Surrogate-model predictions

formula	functional	work of separation [J/m²]
face-centered cubic Al(100) on orthorhombic PdSi(011)	ML-predicted r2SCAN+rVV10	2.1